NiTe6O13 [R-3] by ML-r2SCAN+U and HSE06 -> electronic permittivity 4.7
YbTl7Br8F16 [R-3] by ML-HSE06 -> predicted band gap 1.9 eV
Ni₅Ge₃(100) grown on Cu(111) by ML-r2SCAN+rVV10 (remark: this method failed a lab check) -> work of separation 3.1 J/m²
BaNb₂O₆ [P-3] by ML-r²SCAN -> electronic permittivity by r2SCAN 4.0
InP(100) contacted by HfN by ML-r2SCAN with HSE06 band edges (remark: this method failed a lab check) -> electron barrier 0.4 eV
Li₅Ba₆Cu₅MgGe₄Si₂S₂₄ [P1], N_S by an ML model of the study of a defect (r2SCAN, against HSE06's band edges) (remark: further charges may be stable) -> defect's formation energy in mid-gap, under the growth that favours it 2.2 eV
AlGaN₂(000-1) contacted by ZrCr₂ by ML-r2SCAN with HSE06 band edges (remark: this method failed a lab check) -> electron barrier 1.5 eV
amorphous Al55Si37Y8 oxide by ML-r2SCAN with HSE06's shift (remark: a learned potential made the glass; this method failed a lab check) -> predicted Tauc gap 6.3 eV
Ba₁₅CaCu₈O₂₄ [C2] by ML-r2SCAN+U -> shear modulus 42 GPa
AlAs [P6₃mc], Al_As by ML-r2SCAN with HSE06 band edges (remark: further charges may be stable) -> transition level above valence band (+1/0) 0.6 eV
Mn₁₁Ir₅ [Pm] by ML-BEEF-vdW -> predicted band gap 0.0 eV
Ni₆V₂O₉ [R-3] by ML-HSE06 -> predicted band gap 2.9 eV
Er₃Ga₅O₁₂ garnet by ML-r2SCANh -> electronic permittivity 3.7
Sb₂S₃ [C2/m], Zr_Sb, defect formation energy minimized over growth conditions by ML-r2SCAN+rVV10 with HSE06 band edges (remark: further charges may be stable) -> formation energy with Fermi level in mid gap 0.7 eV
ScTi₆Ga₄ [R-3m] by ML-r²SCAN -> predicted band gap 0.0 eV
amorphous Nb₀.₅₃Lu₀.₄₇O₂.₀₃ by ML-r2SCAN+rVV10 (remark: a learned potential made the glass) -> Young's modulus 94 GPa
tetragonal HfO₂(001)/GaAs(111)B heterojunction by ML-r2SCAN+rVV10 with HSE06 band edges -> valence offset (film less substrate) -4.3 eV
InAlAs₂(001) contacted by Ca₅Au₂ by ML-r²SCAN -> interface energy -1.3 J/m²
MgZnTeSe [R3m], Li_Mg, defect formation energy minimized over growth conditions by ML-r2SCAN+rVV10 with HSE06 band edges (remark: further charges may be stable) -> formation energy with Fermi level in mid gap -0.2 eV
In₀.₃₁₂₅Al₀.₂₅Ga₀.₄₃₇₅P/Al₀.₅₆₂₅Ga₀.₄₃₇₅As₀.₈₁₂₅P₀.₁₈₇₅ on a (001) GaAs substrate by ML-HSE06+SOC (remark: this method failed a lab check) -> hole barrier from the first layer into the second -0.2 eV
NaSbGeO₄ [Pnma], 300 K by ML-r²SCAN -> isotopically pure lattice thermal conductivity 2.4 W/(m K)
Zn₄Te₃S [Pmc2₁] by ML-DD-r2SCANH with spin-orbit coupling -> predicted band gap 2.2 eV
amorphous In₀.₂₄Se₀.₇₆ by ML-r2SCAN+rVV10 (remark: a learned potential made the glass) -> formation energy -0.3 eV/atom
amorphous Ge₀.₁₄Se₀.₆₃S₀.₂₃ by ML-r2SCAN+D3 (remark: a learned potential made the glass) -> formation energy 0.0 eV/atom
La₃RuSi₃ [C2/m] by ML-r²SCAN -> plasma frequency 1.9 eV
TlZn(NO₂)₃ [R3], H_O by ML-HSE06 (remark: further charges may be stable) -> transition level above valence band (+1/0) 1.3 eV
CdSe(10-10) contacted by Hf₅Si₃ by ML-r2SCAN with HSE06 band edges (remark: this method failed a lab check) -> electron barrier -0.3 eV
MgS [Fm-3m], Cu on Mg's site, in the growth that favours it most by ML-r2SCAN with HSE06 band edges (remark: further charges may be stable) -> formation energy with Fermi level in mid gap 0.6 eV
Sr6LaRh(BO3)6 [R-3], neutral La vacancy, La-rich by ML-r²SCAN -> formation energy 12.1 eV
a-Si₀.₇Al₀.₃O₁.₃₅N₀.₃₄ gate dielectric on 4H-SiC by ML-r2SCAN with hybrid band edges (remark: a learned potential made the glass; this method failed a lab check) -> electron barrier 2.1 eV
Cu₃Au(111)/SrO-terminated SrTiO₃(001) interface by ML-r2SCAN+rVV10 with HSE06 band edges -> electron barrier 1.3 eV
SrSc₂Ga₂Al₂ [R-3m] by ML-r²SCAN -> predicted band gap 0.0 eV